Estimates, from a fitted model

# ML-estimated lattice constant c [nm]; ML-estimated bulk modulus [GPa]; ML-estimated rigidity modulus [GPa]
Ge2NiAu2 (I4/mmm) 1.087 130 29.2
In2TeO2 (I4/mmm) 1.216 69 29.4
Ca3GdRu2O9 (P63/mmc) 1.194 140 58
Eu2Fe2Te2O3 (I4/mmm) 1.629 70 35.1
GePt5Si (P4/mmm) 0.734 220 67
H3KO30Si12Zr2 (P6/mcc) 1.284 78 42.9
CsHf2P3O12 (R-3c) 1.462 74 49.5
Gd2CdNi2 (P4/mbm) 0.4067 71 30.2